Surrogate-model predictions

crystal; method; remark; interfacial work of separation [J/m2]
I4/mcm Zr2Si(101)/P42/nmc ZrO2(101) interface; surrogate r2SCAN+rVV10; this method failed a lab check: work of separation; 1.6
Pm-3m HoTl(110)/Fd-3m LuIr2(111) interface; surrogate r2SCAN+rVV10; -; 3.5
R-3 CaMgC2O6(10-11)/Pbcn BiVO4(010) interface; surrogate r2SCAN+rVV10; -; 0.6
Fm-3m Pt(111) on P63/mcm Mn5Ge3(10-10); surrogate r2SCAN+rVV10; -; 4.1
I-42m V3S(110)/Fm-3m Ir(110) interface; surrogate r2SCAN+rVV10; -; 4.6
Pm-3m TbHg(110)/P4/nmm TaMoN(001) interface; surrogate r2SCAN+rVV10; -; 2
R-3m AgScO2(0001) on Pnma LaScO3(001); surrogate r2SCAN+rVV10; -; 1.1
Pbcn W2C(111)/P4/mmm MnAl(201) interface; surrogate r2SCAN+rVV10; -; 4
P63/mmc TaS2(0001)/R-3c GaF3(0001) interface; surrogate r2SCAN+rVV10; this method failed a lab check: work of separation; 0.2
P63mc MoN(10-10)/I4/mmm ZrH2(101) interface; surrogate r2SCAN+rVV10; -; 2.9
Fm-3m Al(110)/Pbca PdSe2(001) interface; surrogate r2SCAN+rVV10; this method failed a lab check: work of separation; 0.9
Ru(0001)/FeB-structured TiB(210); surrogate r2SCAN+rVV10; this method has passed no lab check, and failed one on pairs that react; 5.7